| formula | symmetry | functional | result |
|---|---|---|---|
| KMgH<sub>2</sub>F | P4/mmm | ML-r²SCAN shifted to the HSE06 gap | Abbe number 36 |
| Ca<sub>4</sub>MgTe | Cmcm | ML-r²SCAN+rVV10 | bulk modulus −V(∂P/∂V) 25 GPa |
| cubic BaSe(100)/olivine-type Ca<sub>2</sub>GeO<sub>4</sub>(010) | - | ML-r²SCAN+rVV10 | minimum interfacial distance 2.6 Å |
| LiZnSiC | I4<sub>1</sub>/acd | ML-PBEsol | cell volume per atom 13 A^3/atom |
| CaAuCoO<sub>4</sub> | Pbcm | ML-r2SCAN | net magnetization 0.00 Bohr magnetons per atom |
| LaZnGe<sub>2</sub>AsAu<sub>2</sub> | P-3 | ML-r2SCAN | real part ε<sub>1</sub> of the complex permittivity for 633 nm light 6 |
| La<sub>2</sub>AgIn<sub>3</sub>Sn<sub>4</sub> | P-4m2 | ML-r2SCAN | ε″ (interband, 5 eV) 5.3 |
| Ga2S3 | Imm2 | ML-r²SCAN+rVV10 and r²SCAN | polaron effective mass m<sub>p</sub>* (holes) 2.0 m_0 |